Learned estimates of DFT results for materials that may not exist (not calculations).

ML-DFT (r2SCAN) run on CoNi2S4 (Imma, orthorhombic) finished: spectral reflectance R(λ) at 633 nm = 51.8 %
ML-DFT (r2SCAN) run on Ca3MgSi6Pd8S2 (I212121, orthorhombic) finished: spectral reflectance R(λ) at 633 nm = 51.4 %
ML-DFT (r2SCAN) run on Mg5Co4Hf (P4/mmm, tetragonal) finished: spectral reflectance R(λ) at 633 nm = 61.5 %
ML-DFT (r2SCAN) run on Ho3AsSeS (P63mc) finished: spectral reflectance R(λ) at 633 nm = 50.1 %
ML-DFT (r2SCAN) run on Zr4In2NO (P-3m1, trigonal) finished: spectral reflectance R(λ) at 633 nm = 54.7 %
ML-DFT (r2SCAN) run on TiIr6Sn (P4/mmm) finished: spectral reflectance R(λ) at 633 nm = 58.6 %
ML-DFT (r2SCAN) run on Li5Ga2Sn (I4/mcm, tetragonal) finished: spectral reflectance R(λ) at 633 nm = 52.1 %
ML-r2SCAN+rVV10 run on BiVTe2 (P3m1, trigonal) finished: spectral reflectance R(λ) at 633 nm = 45.4 %
ML-DFT (r2SCAN) run on GdMg3 (Fm-3m, cubic) finished: spectral reflectance R(λ) at 633 nm = 58.2 %
ML-DFT (r2SCAN) run on Ca2PdCu (P4/ncc, tetragonal) finished: spectral reflectance R(λ) at 633 nm = 69.3 %
ML-DFT (r2SCAN) run on Cu3Ag7 (Immm, orthorhombic) finished: spectral reflectance R(λ) at 633 nm = 92.1 %
ML-DFT (r2SCAN) run on LiIn2Pd4O10 (I41/a, tetragonal) finished: spectral reflectance R(λ) at 633 nm = 28.0 %
ML-DFT (r2SCAN) run on MgAgPd (Cmcm, orthorhombic) finished: spectral reflectance R(λ) at 633 nm = 76.2 %
ML-DFT (r2SCAN) run on La11Al6Ni3Ag7Au (R3m, rhombohedral) finished: spectral reflectance R(λ) at 633 nm = 58.8 %
ML-DFT (r2SCAN) run on V2NiC (P63/mmc, hexagonal) finished: spectral reflectance R(λ) at 633 nm = 58.8 %
ML-DFT (r2SCAN) run on Pd6AlSn2 (P-62m, hexagonal) finished: spectral reflectance R(λ) at 633 nm = 54.9 %